- monoclinic indium antimonide InSb3 (P21/m): ML-r2SCAN+rVV10 bare plasma frequency ωpl 3.43 eV
- ErTe2Si2 (P-3m1): ML-DFT-r2SCAN electron-phonon resistivity at 300 K 45.9 uOhm cm